Estimated by a model fitted to DFT

ML-estimated r²SCAN+rVV10 run on P4/mmm FePt(001) on R-3m NaHF2(11-20) (remark: this method failed a lab check: work of separation) finished: work of separation (WoS) = 0.57 J/m²
ML-estimated r²SCAN+rVV10 run on P21/m TaSe3(001) on P63/mmc NiSb(0001) finished: work of separation (WoS) = 1.85 J/m²